compound & symmetry & theory & formation energy with spin-orbit coupling [eV/atom] \\
\hline
SnPdAgZr & F-43m & ML-r2SCAN meta-GGA & -0.44 \\
Ag2Zn & I4/mmm & ML-r2SCAN meta-GGA & -0.03 \\
RuInNiLaO6 & P-1 & ML-r2SCAN+U & -1.99 \\
Ni5Pt4 & I4/mmm & ML-r2SCAN meta-GGA & -0.05 \\